Estimated by a model fitted to DFT

When Pnma GdScO3 (100)/Pbam Bi2Al4O9 (010) is calculated with estimated r2SCAN+rVV10, the work of separation per unit area is 0.8 J/m².